A fitted model's guesses (not simulated directly):

Calculations on CsAl3P6O20 [Aea2] with ML-r2SCAN+U yield a total infrared intensity of 21863 km/mol.

Calculations on K6CdAg2SO8 [Pc] with ML-r2SCAN yield a maximum squared thickness-shear coupling factor of 0.9 %.

Calculations on ZrZn4Si2GeO12 [P21/c] with ML-r2SCAN yield a highest long-wavelength LO phonon frequency ω_LO of 1056 cm⁻¹.

With ML-r2SCAN, we obtain for MgCN2 [I-42d] (at 300 K) a 90% thermal conductivity accumulation frequency of 200 cm⁻¹.

Calculations on Ba12TiO8(O2)6 [P4/nmm] with ML-HSE06 yield a predicted band gap with SOC of 3.08 eV.

Calculations on SrRh2As4 [I4/mmm] with ML-r2SCAN yield an imaginary relative permittivity (2nk) at 633 nm of 14.6.

With ML-r2SCAN, we obtain for Dy5Si2GeNO12 [C2221] a wavenumber of the most intense infrared band of 788 cm⁻¹.

Calculations on AgAlS2 [R3m] with ML-r2SCAN and PBEsol+U yield a refr. index of 2.77.

Calculations on IrSr4Al [I4/mcm] with ML-r2SCAN yield a stiffness coefficient c12 of 18 GPa.

Calculations on C2H7N4O5PZn [P21/c] with ML-r2SCAN+rVV10 shifted to the HSE06 gap yield an energy at which direct absorption first reaches 10 per micrometre of 6.92 eV.

Calculations on Rh3Sb2S2 [R-3m] with ML-r2SCAN yield a ratio of absorption cross-section to particle volume for a small sphere suspended in water at wavelengths of 700 to 1350 nm of 4.64 μm²/μm³.

Calculations on Ca5Cu4 [P21/c] with ML-r2SCAN yield a ρλ product along the best axis of 20.2 ×10⁻¹⁶ Ω m².

Calculations on TeS [Fddd] with ML-r2SCAN+rVV10 yield an electron DOS effective mass of 0.97 m0.

Calculations on CoAl4Sc2O10 [P21/c] (at a temperature of 300 K) with ML-r2SCAN+U yield a median mean free path (MFP) of heat-conducting phonons of 51 nm.

With ML-r2SCAN+rVV10, we obtain for Hf4NBiSb [Cmcm] a stiffness coefficient c44 of 33.7 GPa.

With ML-r2SCAN, we obtain for Zr6Ga2B [P-62m] a stiffness coefficient c33 of 163 GPa.

With ML-r2SCAN, we obtain for Cs2Na2TeSe [P63mc] a wavenumber of the most intense infrared band of 137 cm⁻¹.

Calculations on Al2TeO4 [I4/m] with ML-r2SCAN+rVV10 shifted to the HSE06 gap yield an index of refraction for c-polarized light (589 nm) of 2.01.

Calculations on KAs4N7 [Pnma] with ML-r2SCAN yield a ZPE of 81 meV atom⁻¹.

Calculations on Y5MgAg4 [P4/mmm] with ML-r2SCAN yield an average elastic wave velocity v_m of 2.41 km/s.

With ML-r2SCAN+U, we obtain for Mn3Cr(PO4)4 [Pm] a magnetization M of 0.004 μB per atom.

Calculations on Mg4MnPt5 [P4/mmm] with ML-r2SCAN yield a stiffness coefficient c33 of 186 GPa.

With ML-r2SCAN, we obtain for Zr4MnZn5Pt [P42/nmc] a localized surface plasmon resonance quality factor −ε_1/ε_2 at 633 nm of 0.06.

Calculations on ordered Mg0.5Zn0.5Pt [P4/mmm] with ML-r2SCAN yield a lowest bare plasma energy over all polarisations of 6.42 eV.